- Ba2BiCuO6 [Fm-3m]: ML-r2SCAN+U plasma energy ħω_p 1.75 eV
- YCu2Bi2O4Se2 [R-3m]: ML-r2SCAN+rVV10 plasma energy ħω_p 1.54 eV
- Mo2CuIn8 [P4/mmm]: ML-DFT (r2SCAN) plasma energy ħω_p 3.38 eV
- Y5Rh5Cu2 [C2/m]: ML-DFT (r2SCAN) plasma energy ħω_p 2.91 eV
- Pd15PtIn4 [P4/mmm]: ML-DFT (r2SCAN) plasma energy ħω_p 3.53 eV
- CaNi4Sn [F-43m]: ML-DFT (r2SCAN) plasma energy ħω_p 3.15 eV
- Ta12Nb2Fe5F5 [P63mc]: ML-DFT (r2SCAN) plasma energy ħω_p 1.49 eV
- CaLa2Cu6 [P6/mmm]: ML-DFT (r2SCAN) plasma energy ħω_p 4.50 eV
- TaCrCo [Imma]: ML-DFT (r2SCAN) plasma energy ħω_p 3.30 eV
- CrHfP [P-62m]: ML-DFT (r2SCAN) plasma energy ħω_p 2.00 eV
- Pd7GeP2 [I4/mmm]: ML-DFT (r2SCAN) plasma energy ħω_p 4.34 eV
- Mg4MnNb3N8 [C2/m]: ML-DFT (r2SCAN) plasma energy ħω_p 2.92 eV